- CrRe6Bi4Sb (Cmcm): ML-r2SCAN meta-GGA K 69 GPa